Machine-learning estimates, not calculations

{"compound": "HfZrO4", "space_group": "Pc, no. 7", "system": "(Ga_Hf–O_i) defect complex, ordered mixed crystal", "method": "ML-HSE06", "pairing energy for Ga_Hf⁻³ + O_i⁻² → (Ga_Hf–O_i)⁻⁵ (energy cost of separating the pair) [eV]": 0.01}
{"compound": "4H-SiC", "space_group": "P6_3mc, no. 186", "system": "(Ga_Si–Sb_C) defect complex", "method": "ML-HSE06", "pairing energy for Ga_Si⁻¹ + Sb_C⁺¹ → (Ga_Si–Sb_C)⁰ (energy cost of separating the pair) [eV]": 0.56}
{"compound": "HfO2", "space_group": "Pca2_1, no. 29", "system": "(Li_Hf–Ta_Hf) defect complex", "method": "ML-estimated HSE06", "pairing energy for Li_Hf⁻¹ + Ta_Hf⁺¹ → (Li_Hf–Ta_Hf)⁰ (energy cost of separating the pair) [eV]": 0.53}
{"compound": "monoclinic ZrO2", "space_group": "P21/c", "system": "Hf on Zr's site next to interstitial Zr", "method": "surrogate HSE06", "pairing energy for Hf_Zr⁰ + Zr_i⁺² → (Hf_Zr–Zr_i)⁺² (energy cost of separating the pair) [eV]": 0.13}